Predictions of a model fitted to DFT for known or invented materials (not first-principles results).

Q: What does ML-r2SCAN meta-GGA give for amorphous Ge10Sb8Se82 (remark: a learned potential made the glass)?
A: The static relative permittivity is 10.4.